Approximate values from a learned model:

an ML model of a learned potential run on amorphous Si-Y-La-O-N (cation ratio Si:Y:La = 68:19:13, N/(N+O) = 0.18) finished: density = 3.6 g/cm³
an ML model of a learned potential run on amorphous As–Te (23 at.% As and 77 at.% Te) finished: density = 5.6 g/cm³
an ML model of a learned potential run on amorphous SiYScAlOx (Si:Y:Sc:Al = 50:29:17:4) finished: density = 3.4 g/cm³
an ML model of a learned potential run on amorphous Sb–Se–S (22 at.% Sb, 68 at.% Se and 10 at.% S) finished: density = 4.6 g/cm³
an ML model of a learned potential run on amorphous As51Sb16Ga22S11 finished: density = 4.9 g/cm³
an ML model of a learned potential run on amorphous SiAlYOx (Si:Al:Y = 56:29:15) finished: density = 2.8 g/cm³
an ML model of a learned potential run on amorphous Al64Sr36 oxide finished: density = 3.5 g/cm³
an ML model of a learned potential run on amorphous Si–Sb–Se (7 at.% Si, 29 at.% Sb and 64 at.% Se) finished: density = 4.7 g/cm³
an ML model of a learned potential run on amorphous Ga–Ge–As–Se–S (13 at.% Ga, 20 at.% Ge, 22 at.% As, 23 at.% Se and 22 at.% S) finished: density = 4.2 g/cm³
an ML model of a learned potential run on amorphous As43Ti30Sc27 oxide finished: density = 3.9 g/cm³
an ML model of a learned potential run on amorphous AlTaOx (Al:Ta = 69:31) finished: density = 4.8 g/cm³
an ML model of a learned potential run on amorphous Al55S36Y9 oxynitride with 25% N finished: density = 3.3 g/cm³
an ML model of a learned potential run on amorphous As–Se–S (23 at.% As, 21 at.% Se and 56 at.% S) finished: density = 3.0 g/cm³
an ML model of a learned potential run on amorphous Ge-Lu-Al-O-N (cation ratio Ge:Lu:Al = 49:28:23, N/(N+O) = 0.12) finished: density = 4.5 g/cm³
an ML model of a learned potential run on amorphous Ga–Ge–Sb–S (16 at.% Ga, 42 at.% Ge, 4 at.% Sb and 38 at.% S) finished: density = 4.1 g/cm³
an ML model of a learned potential run on amorphous LaMgSiTaOx (La:Mg:Si:Ta = 41:23:22:14) finished: density = 5.4 g/cm³
an ML model of a learned potential run on amorphous As–Se–S (22 at.% As, 54 at.% Se and 24 at.% S) finished: density = 3.7 g/cm³
an ML model of a learned potential run on amorphous Ge–Si–Se–S (8 at.% Ge, 52 at.% Si, 36 at.% Se and 4 at.% S) finished: density = 3.4 g/cm³
an ML model of a learned potential run on amorphous Si–Sb–Te–Se (30 at.% Si, 27 at.% Sb, 22 at.% Te and 21 at.% Se) finished: density = 4.6 g/cm³
an ML model of a learned potential run on amorphous Ge–Sb–Te–S (32 at.% Ge, 18 at.% Sb, 44 at.% Te and 6 at.% S) finished: density = 5.5 g/cm³
an ML model of a learned potential run on amorphous Ga30Sb10Se32Te28 finished: density = 5.0 g/cm³
an ML model of a learned potential run on amorphous SiAlYScOx (Si:Al:Y:Sc = 47:36:12:5) finished: density = 2.9 g/cm³
an ML model of a learned potential run on amorphous silicon scandium oxide (Sc/(Si+Sc) = 0.23) finished: density = 2.4 g/cm³
an ML model of a learned potential run on amorphous SrSiYOx (Sr:Si:Y = 61:33:6) finished: density = 4.0 g/cm³